Neural-network predictions

With ML-r2SCAN, we obtain for Tc3Lu on top of a-ZrO2 (remark: a learned potential made the glass; this method failed a lab check) an effective metal work function of 3.8 eV.